Estimated by a model fitted to DFT

- tetragonal PbTiO₃(100) with a Nd₂O₂Se(011̄1) overlayer: ML-r²SCAN+rVV10 work of separation 1.57 J/m²
- ScPt₃(110) with a Sc₂C(0001) overlayer: ML-r²SCAN+rVV10 work of separation 4.52 J/m²
- LuRh₂(111) with a Na(111) overlayer: ML-r²SCAN+rVV10 work of separation 1.7 J/m²
- As₂Te₃(100) with a LaMg(100) overlayer: ML-r²SCAN+rVV10 (remark: this method failed a lab check: work of separation) work of separation 2.38 J/m²